# Output of a DFT surrogate for known or invented materials (not simulated directly)

When CrAlF6 (No. 148) is calculated with ML-r²SCAN+U, the highest long-wavelength LO phonon frequency ωLO is 748 1/cm.
When CsAgUTe3 (No. 13) is calculated with ML-r²SCAN+rVV10, the highest long-wavelength LO phonon frequency ωLO is 159 1/cm.
We ran ML-DFT (r2SCAN) on CaZnO2 (No. 33) and found that its highest long-wavelength LO phonon frequency ωLO is 613 1/cm.
When YTiTaO6 (Cm) is calculated with ML-DFT (r2SCAN), the highest long-wavelength LO phonon frequency ωLO is 863 1/cm.
When AgInGa2S4 (No. 82) is calculated with ML-DFT (r2SCAN), the highest long-wavelength LO phonon frequency ωLO is 367 1/cm.
We ran ML-r²SCAN+rVV10 on AuNiF6 (No. 2) and found that its highest long-wavelength LO phonon frequency ωLO is 624 1/cm.
When Cu2MgPtO4 (No. 10) is calculated with ML-r²SCAN+U, the highest long-wavelength LO phonon frequency ωLO is 753 1/cm.
When NH4B(CO3)(OH)2 (No. 62) is calculated with ML-r²SCAN+rVV10, the highest long-wavelength LO phonon frequency ωLO is 3703 1/cm.
When HfCd4Si4Te12 (No. 43) is calculated with ML-DFT (r2SCAN), the highest long-wavelength LO phonon frequency ωLO is 410 1/cm.
We ran ML-DFT (r2SCAN) on BaTm2O4 (Pnma) and found that its highest long-wavelength LO phonon frequency ωLO is 594 1/cm.
When Cu3SiNi3Se3O11 (Cm) is calculated with ML-r²SCAN+U, the highest long-wavelength LO phonon frequency ωLO is 902 1/cm.
When HgZnTe2 (I-42d) is calculated with ML-DFT (r2SCAN), the highest long-wavelength LO phonon frequency ωLO is 186 1/cm.
When Sc(N2H5)2(SO4)2 (No. 4) is calculated with ML-r²SCAN+U+rVV10, the highest long-wavelength LO phonon frequency ωLO is 3690 1/cm.
When SnC2N6H12F6 (No. 12) is calculated with ML-r²SCAN+rVV10, the highest long-wavelength LO phonon frequency ωLO is 3778 1/cm.
When Fe2RhBO6 (No. 19) is calculated with ML-r²SCAN+rVV10, the highest long-wavelength LO phonon frequency ωLO is 1021 1/cm.
When Ag3TaS2Se2 (Cmm2) is calculated with ML-r²SCAN+rVV10, the highest long-wavelength LO phonon frequency ωLO is 378 1/cm.
We ran ML-DFT (r2SCAN) on AgScPuS4 (Imma) and found that its highest long-wavelength LO phonon frequency ωLO is 341 1/cm.
When La3NiGaS7 (No. 5) is calculated with ML-DFT (r2SCAN), the highest long-wavelength LO phonon frequency ωLO is 393 1/cm.
We ran ML-r²SCAN+rVV10 on Ag4SeS4O15 (Pca21) and found that its highest long-wavelength LO phonon frequency ωLO is 1266 1/cm.
When ZnMnO(VO4) (C2/c) is calculated with ML-r²SCAN+U, the highest long-wavelength LO phonon frequency ωLO is 940 1/cm.
We ran ML-DFT (r2SCAN) on ordered Mg0.25Cd0.75Se (No. 121) and found that its highest long-wavelength LO phonon frequency ωLO is 299 1/cm.
We ran ML-r²SCAN+U on Ba5Ho8Mn4O21 (No. 1) and found that its highest long-wavelength LO phonon frequency ωLO is 632 1/cm.
When AgNiDyF6 (No. 163) is calculated with ML-r²SCAN+U, the highest long-wavelength LO phonon frequency ωLO is 487 1/cm.
We ran ML-DFT (r2SCAN) on Th2N2S (No. 139) and found that its highest long-wavelength LO phonon frequency ωLO is 638 1/cm.